According to ML-r2SCAN+rVV10, Hf2K2Se5 (space group C2/c) has a single-crystal elastic constant C66 of 16 GPa.